Learned estimates of DFT results for materials that may not exist (not simulated directly).

ML-DFT-r2SCAN predicts that a CoTl/ZrO2 gate stack, with 2 interfacial O atoms per nm² (remark: a learned potential made the glass) has a work of adhesion Wad for rigid separation of 1.1 J/m².

ML-DFT-r2SCAN predicts that a crystalline Nb3NiC4/HfO2 gate stack, with 2 interfacial O atoms per nm² (remark: a learned potential made the glass) has a work of adhesion Wad for rigid separation of 3.0 J/m².

ML-DFT-r2SCAN gives a Sr3Mn/Al2O3 gate stack (remark: a learned potential made the glass) a work of adhesion Wad for rigid separation of 2.5 J/m².

ML-DFT-r2SCAN gives crystalline Ga3La on amorphous HfO2 with 7 O/nm² between them (remark: a learned potential made the glass) a work of adhesion Wad for rigid separation of 3.0 J/m².

ML-DFT-r2SCAN predicts that PdRh on amorphous Al2O3 (remark: a learned potential made the glass) has a work of adhesion Wad for rigid separation of 1.1 J/m².

ML-DFT-r2SCAN gives a crystalline Ta3WN4/HfO2 gate stack, with 2 interfacial O atoms per nm² (remark: a learned potential made the glass) a work of adhesion Wad for rigid separation of 2.1 J/m².

ML-DFT-r2SCAN gives a Lu3Pt/SiO2 gate stack (remark: a learned potential made the glass) a work of adhesion Wad for rigid separation of 3.0 J/m².

ML-DFT-r2SCAN gives crystalline PtY on amorphous ZrO2 with 7 O/nm² between them (remark: a learned potential made the glass) a work of adhesion Wad for rigid separation of 3.8 J/m².

ML-DFT-r2SCAN gives a Mn3Ca/Al2O3 gate stack (remark: a learned potential made the glass) a work of adhesion Wad for rigid separation of 2.2 J/m².

ML-DFT-r2SCAN gives an AuPb/SiO2 gate stack (remark: a learned potential made the glass) a work of adhesion Wad for rigid separation of 0.1 J/m².

ML-DFT-r2SCAN gives a CrSi/Al2O3 gate stack, with 7 interfacial O atoms per nm² (remark: a learned potential made the glass) a work of adhesion Wad for rigid separation of 2.0 J/m².

ML-DFT-r2SCAN gives a MnW/HfSiO4 gate stack (remark: a learned potential made the glass) a work of adhesion Wad for rigid separation of 1.9 J/m².

ML-DFT-r2SCAN predicts that a crystalline Ir3MoC4/Al2O3 gate stack (remark: a learned potential made the glass) has a work of adhesion Wad for rigid separation of 1.3 J/m².

ML-DFT-r2SCAN predicts that FeBa on amorphous Al2O3 (remark: a learned potential made the glass) has a work of adhesion Wad for rigid separation of 2.0 J/m².

ML-DFT-r2SCAN predicts that a crystalline Zr3WN4/ZrO2 gate stack, with 2 interfacial O atoms per nm² (remark: a learned potential made the glass) has a work of adhesion Wad for rigid separation of 4.7 J/m².

ML-DFT-r2SCAN gives a VZr/HfSiO4 gate stack, with 7 interfacial O atoms per nm² (remark: a learned potential made the glass) a work of adhesion Wad for rigid separation of 2.0 J/m².